formula, space group, method, effective mass of the hole polaron [m_e]
Gd2Ag2Te3Se, Cm, ML-r2SCAN+rVV10 and r2SCAN, 0.41